Neural-network predictions (not simulated directly):

Crystal	Symmetry	System	Method	Remark	Result
H15C15S8N4Cl3	P-1, triclinic	-	ML-r2SCAN+rVV10	-	electron effective mass m* 6 m_0
In2NbO5	Pbcn	(100) surface, from the bulk band edges	ML-HSE06 hybrid DFT	-	ionization potential 5.8 eV
La2PbO5	Pnma	(100) surface, from the bulk band edges	ML-HSE06 hybrid DFT	-	ionization potential 6.2 eV
Ni2ZrO4	Cmce	O migration by the vacancy mechanism, charge: -2, path: the easiest	ML-HSE06 on a learned potential's paths	-	migration barrier 0.8 eV
Ba6Sr3As2AuN2	Pm-3m, cubic	-	ML-r2SCAN meta-GGA	-	resistivity ρ at 300 K 105 μΩ·cm
SrFeN3	C2/m, monoclinic	-	ML-HSE06 hybrid DFT	-	electronic part of the relative permittivity (εel) 6.9
ordered Zn0.8Hg0.2Se	I-4, tetragonal	-	ML-r2SCAN+rVV10	without LO-TO splitting	highest Γ-point phonon frequency 225 cm⁻¹
Pd host with Cl solute at T = 600 K	-	-	ML-r2SCAN meta-GGA	-	free energy of grain boundary segregation -0.9 eV
BiCeV10Te16	Pm, monoclinic	-	ML-r2SCAN meta-GGA	-	rigidity modulus 29 GPa
Tb11AgNb3ReO28	P1, triclinic	(11-1) surface plane	ML-r2SCAN meta-GGA	-	E_surf 1.0 J/m2
Y2Cu3Si5	Ibam	-	ML-r2SCAN, quasi-harmonic to first order	-	r2SCAN-calculated average linear thermal expansivity at T = 300 K 13 10⁻⁶/K
non-crystalline Ge21Si8As7Se8S56	-	-	ML-r2SCAN+D3	a learned potential made the glass	predicted Eg (without band tails) 2.3 eV